Estimates for ideal, clean interfaces

estimated r2SCAN+rVV10 predicts that the fcc Cu(111)/D022 NbGa3(112) interface has a work of separation of 2.94 J/m².
estimated r2SCAN+rVV10 predicts that the tetragonal MoSi2(101)/tetragonal LaOCl(001) interface (remark: this method failed a lab check: work of separation) has a work of separation of 0.31 J/m².
estimated r2SCAN+rVV10 gives the cubic MgPd(110)/trigonal SiTe2(10-10) interface a work of separation of 1.36 J/m².
estimated r2SCAN+rVV10 gives the chalcopyrite AgAlTe2(110)/half-Heusler ZrCoBi(110) interface a work of separation of 1.67 J/m².